Rough figures, taken from calculations and perturbed at random.

The predicted transition level below conduction band (0/-2) for the N–Si complex (N_O–Si_La) in hexagonal La2O3 (P-3m1, #164), using approximate hybrid DFT (HSE06), is 0.1 eV.
Density functional theory with approximate DFT (r2SCAN) puts the migration barrier (along [0 0 1]) for Cu migration by the interstitial mechanism in SiO2 (P3221, α-quartz, charge +1) at about 0.5 eV.
The entry for the Al–Pt complex (Al_Si–Pt_Si) in Si records the approximate DFT (r2SCAN) binding energy (positive if they attract) (Al_Si(-1) + Pt_Si(+1) → Al_Si–Pt_Si(0)) as about 0.68 eV.
As for monoclinic Al2O3(100)/cubic GaSb(110), the conduction offset (film less substrate) with approximate r2SCAN+rVV10 with HSE06 band edges comes out at 2.46 eV.
The short answer is that the approximate r2SCAN+rVV10 with HSE06 band edges hole barrier for P21/m ZrTe3(001) on R-3m CuFeO2(01-12) (remark: this method failed a lab check: a barrier's change between two metals on one substrate) is about 1.23 eV.
Result for W diffusing interstitially in HfO2 (Pca21, #29, polar orthorhombic, +6 charge state), approximate hybrid DFT (HSE06) level, migration barrier (along [0 0 1]): 2.63 eV.
The work of separation that approximate r2SCAN+rVV10 assigns to hexagonal Be(10-10) grown on hexagonal Pd2Ge(11-21) is 3.0 J/m².
In approximate DFT (r2SCAN), the energy relative to the main interface site (in place of Ge, in the second atomic layer of Ge) associated with nitrogen occupying the germanium site at the interface of GaAs grown on (001)-oriented germanium (1.55×10¹⁴ per cm²) is -0.06 eV.
For the shift of the band offsets (In0.5Al0.5As less InP) for a substitutional Sc impurity (Al or In site) at the In0.5Al0.5As/InP(001) interface (1.43×10¹⁴ per cm²), the approximate DFT (r2SCAN) value is about 0.0 eV.
System: interstitial hydrogen at the interface of germanium grown on (110)-oriented silicon (1.59×10¹⁴ per cm²); functional: approximate DFT (r2SCAN); partition energy (inside Ge less inside Si): about 0.1 eV.
With the approximate r2SCAN+rVV10 functional, the unrelaxed work of separation for monolayer WSSe (Se side down) on HfTe2 works out to about 0.03 J/m².
The approximate PBE0 result for the binding energy (positive if they attract) (Li_Mg(-1) + v_Mg(-1) → Li_Mg–v_Mg(-2)) of the Li–vacancy complex (Li_Mg–V_Mg) in MgO is about -0.06 eV.
For reference, the approximate hybrid DFT (HSE06) binding energy (positive if they attract) (Fermi level at the valence band's top) for the Be–Ga complex (Be_Al–Ga_Al) in AlN is about 0.2 eV.
